Crystal & Space group & Theory & Remark & Result \\
\hline
triclinic Cd$_9$As$_2$Br$_3$NCl$_6$ & P$\bar{1}$, No. 2 & ML-r2SCAN+rVV10 & - & estimated band gap 1.66 eV \\
bilayer YSI & - & ML-r2SCAN+rVV10 & this method failed a lab check & work of separation 0.196 J/m² \\